Estimates from a network trained on simulations:

Compound, Functional, Remark, DC dielectric constant
non-crystalline (Al2O3)0.6(In2O3)0.25(Ga2O3)0.15, ML-DFT (r2SCAN), a learned potential made the glass, 10.7
non-crystalline Al0.67La0.33O0.18N0.88, ML-DFT (r2SCAN), a learned potential made the glass, 17.4
non-crystalline (Nb2O5)0.55(GeO2)0.45, ML-DFT (r2SCAN), a learned potential made the glass, 15.7
non-crystalline (P2O5)0.611(La2O3)0.241(SnO2)0.148, ML-DFT (r2SCAN), a learned potential made the glass, 8.8
non-crystalline (TeO2)0.72(MgO)0.28, ML-DFT (r2SCAN), a learned potential made the glass, 16.8
a-Al44In43W13 (at.%), ML-DFT (r2SCAN), a learned potential made the glass, 19.0
amorphous Si85Ca7Zr4B4 oxynitride with 77% N, ML-DFT (r2SCAN), a learned potential made the glass, 8.8
non-crystalline (SnO2)0.452(Al2O3)0.181(HfO2)0.258(Y2O3)0.11, ML-DFT (r2SCAN), a learned potential made the glass, 14.8